Estimates, from a fitted model

For each compound: ML-estimated band gap [eV]; ML-estimated formation enthalpy per atom [eV atom⁻¹]; ML-estimated Debye temperature Θ_D [K]; ML-estimated hardness [GPa]
CuGa<sub>3</sub>K<sub>2</sub>S<sub>6</sub>: 2.44, -1.11, 276, 2.46
Zn<sub>0.98</sub>Cd<sub>0.02</sub>Te (space group No. 216): 2.25, -0.60, 223, 1.12
Cs3Bi0.3Sb1.7Br9: 2.45, -1.31, 127, 0.57
Cu<sub>2</sub>H<sub>10</sub>O<sub>14</sub>P<sub>2</sub>Si: 3.73, -1.59, 477, 4.09
OSeSrZn: 3.07, -2.03, 286, 2.98
La<sub>0.12</sub>Ca<sub>0.88</sub>MnO<sub>3</sub>: 1.51, -2.63, 622, 10.5
AgAlBa<sub>4</sub>Te<sub>6</sub>: 2.01, -1.48, 170, 1.96
Bi2S5Pb2: 0.83, -0.41, 186, 0.77